{"formula": "a-Si24.2Mg13.6O62.1", "xc": "an ML model of a learned potential", "density ρ [g cm⁻³]": 2.45}
{"formula": "orthorhombic LiCeAgS3", "sg": "Cmcm", "xc": "ML-r²SCAN+rVV10", "estimated E_gap [eV]": 0.90}